Output of a DFT surrogate for known or invented materials (not simulated directly)

Q: What does ML-r2SCAN give for MgCoRh2 in P4/mmm?
A: The elastic constant (C12) is 120 GPa.

Task: estimate the ML-r2SCAN and PBEsol+U result for CoIn2Se4 in I-4.
Answer: elastic constant (C12) 28 GPa

Task: estimate the ML-r2SCAN result for CrAg4S8 in C2/m.
Answer: elastic constant (C12) 35 GPa

Task: estimate the ML-r2SCAN result for ordered SrGe1.5Sn1.5 in Pmmm.
Answer: elastic constant (C12) 34 GPa

Q: What does ML-r2SCAN give for Sc2ZrIn in P4/mmm?
A: The elastic constant (C12) is 52 GPa.

Task: estimate the ML-r2SCAN+rVV10 result for Ru(SCN)F in Pnma.
Answer: elastic constant (C12) 28 GPa

Q: What does ML-r2SCAN give for Sc10Ge3Se3 in P-62m?
A: The elastic constant (C12) is 58 GPa.

Q: What does ML-r2SCAN+rVV10 give for SrPd4Bi12 in Im-3?
A: The elastic constant (C12) is 49 GPa.

Task: estimate the ML-r2SCAN+rVV10 result for CaSrSiSe4 in P2_1/m.
Answer: elastic constant (C12) 17 GPa

Q: What does ML-r2SCAN give for Cs3Rb3Bi2P in Cmcm?
A: The elastic constant (C12) is 9 GPa.

Task: estimate the ML-r2SCAN result for K2UO4 in Cmmm.
Answer: elastic constant (C12) 22 GPa

Q: What does ML-r2SCAN give for Sr2Al2Ga4Cu5 in P-4m2?
A: The elastic constant (C12) is 38 GPa.

Q: What does ML-r2SCAN give for V2Rh3Pt3 in Pm?
A: The elastic constant (C12) is 185 GPa.

Task: estimate the ML-r2SCAN result for LaRh2GeTa in P4/nmm.
Answer: elastic constant (C12) 123 GPa

Q: What does ML-r2SCAN give for Rh2CrIr in Fm-3m?
A: The elastic constant (C12) is 188 GPa.

Q: What does ML-r2SCAN give for Nd2CuInS5 in Cmc2_1?
A: The elastic constant (C12) is 54 GPa.